Cs2Li4ThGe2TeSe6 in C2/m by ML-r2SCAN+rVV10 -> valence-band hole effective mass 1.19 mₑ
Mg₅₆Si₇N₄₈Te in F222, no. 22 by ML-r2SCAN meta-GGA -> compression modulus 128 GPa
Cr₃Ge–β-Ga₂O₃(2̄01) interface by ML-r2SCAN with HSE06 band edges (remark: this method failed a lab check) -> Schottky barrier Φn 0.33 eV
film of P(010) on SrSnO₃(001) by ML-r2SCAN+rVV10 with HSE06 band edges -> band offset VBM(P) − VBM(SrSnO₃) 3.31 eV
Cu2BaSiSe3Te in Cm by ML-HSE06 hybrid DFT (remark: without LO-TO splitting) -> ω_max(Γ) 428 1/cm
Al₃Co on a HfSiO₄ substrate, interfacial oxygen 4.5 nm⁻² by ML-r2SCAN meta-GGA (remark: a learned potential made the glass) -> work of adhesion Wad for rigid separation 1.81 J m⁻²
film of Cu₃TaTe₄(100) on BaO(100), coincidence cell 2 by ML-r2SCAN+rVV10 with HSE06 band edges -> band offset VBM(Cu₃TaTe₄) − VBM(BaO) 0.38 eV
Na₂Te(111)/SrTiO₃(100) junction by ML-r2SCAN+rVV10 (remark: this method failed a lab check) -> interfacial work of separation 0.66 J m⁻²
KLiSn₂Te₃ in P6₃mc, no. 186, Te_Li + Li_Te antisite pair, charge: 0 by ML-r2SCAN+rVV10 -> formation energy of a close antisite pair 2.39 eV
TiFeCu in Pnma, no. 62 by ML-DFT (PBEsol) -> compression modulus 173 GPa
BaCuCrF₇ in C2, no. 5 by ML-r2SCAN+U -> estimated energy gap 1.96 eV
RbIn(SeO4)2 in R-3 by ML-r2SCAN and HSE06 -> low-frequency dielectric constant 6.8